# Learned estimates of DFT results for materials that may not exist (not calculations)

When an In0.3125Al0.3125Ga0.375As0.625Sb0.375/GaAsSb (Sb fraction 0.875) heterostructure, coherently strained to (001)-oriented InP is calculated with ML-HSE06 + SOC (remark: this method failed a lab check), the valence band lineup (In0.3125Al0.3125Ga0.375As0.625Sb0.375 measured from GaAs0.125Sb0.875) is -0.50 eV. When a ZnSeTe (Te fraction 0.9375)/In0.5Al0.5As0.1875Sb0.8125 heterostructure, coherently strained to (110)-oriented CdSe0.75Te0.25 is calculated with ML-HSE06 + SOC (remark: this method failed a lab check), the valence band lineup (ZnSe0.0625Te0.9375 measured from In0.5Al0.5As0.1875Sb0.8125) is -0.49 eV. When an InP/In0.4375Ga0.5625As0.4375P0.5625 heterostructure, coherently strained to (110)-oriented GaAs is calculated with ML-HSE06 + SOC (remark: this method failed a lab check), the valence band lineup (InP measured from In0.4375Ga0.5625As0.4375P0.5625) is -0.08 eV. We ran ML-HSE06 + SOC on In0.5Al0.5Sb/In0.8125Al0.1875P on GaSb(001) (remark: this method failed a lab check) and found that its valence band lineup (In0.5Al0.5Sb measured from In0.8125Al0.1875P) is 0.81 eV. We ran ML-HSE06 + SOC on an AlGaSb (Al fraction 0.625)/ZnCdTe (Zn fraction 0.9375) heterostructure, coherently strained to (001)-oriented InP (remark: this method failed a lab check) and found that its valence band lineup (Al0.625Ga0.375Sb measured from Zn0.9375Cd0.0625Te) is 0.58 eV. We ran ML-HSE06 + SOC on a HgCdTe (Hg fraction 0.625)/HgMgTe (Hg fraction 0.6875) heterostructure, coherently strained to (001)-oriented CdTe (remark: this method failed a lab check) and found that its valence band lineup (Hg0.625Cd0.375Te measured from Hg0.6875Mg0.3125Te) is 0.15 eV. We ran ML-HSE06 + SOC on an InGaAs (In fraction 0.25)/In0.75Al0.25As0.25P0.75 heterostructure, coherently strained to (001)-oriented InP (remark: this method failed a lab check) and found that its valence band lineup (In0.25Ga0.75As measured from In0.75Al0.25As0.25P0.75) is 0.50 eV. When an InP/MgSSe (Se fraction 0.75) heterostructure, coherently strained to (001)-oriented InP is calculated with ML-HSE06 + SOC (remark: this method failed a lab check), the valence band lineup (InP measured from MgS0.25Se0.75) is 1.40 eV. When an InGaAs (In fraction 0.3125)/In0.125Ga0.875As0.25P0.75 heterostructure, coherently strained to (001)-oriented GaAs is calculated with ML-HSE06 + SOC (remark: this method failed a lab check), the valence band lineup (In0.3125Ga0.6875As measured from In0.125Ga0.875As0.25P0.75) is 0.38 eV. When Al0.0625Ga0.9375Sb/AlP on GaSb(110) is calculated with ML-HSE06 + SOC (remark: this method failed a lab check), the valence band lineup (Al0.0625Ga0.9375Sb measured from AlP) is 1.05 eV. We ran ML-HSE06 + SOC on a ZnSeTe (Te fraction 0.9375)/In0.25Al0.75P0.4375Sb0.5625 heterostructure, coherently strained to (001)-oriented InP (remark: this method failed a lab check) and found that its valence band lineup (ZnSe0.0625Te0.9375 measured from In0.25Al0.75P0.4375Sb0.5625) is -0.06 eV. When a ZnMgSe (Zn fraction 0.75)/Si0.5Ge0.375Sn0.125 heterostructure, coherently strained to (001)-oriented Si0.25Ge0.75 is calculated with ML-HSE06 + SOC (remark: this method failed a lab check), the valence band lineup (Zn0.75Mg0.25Se measured from Si0.5Ge0.375Sn0.125) is -1.50 eV.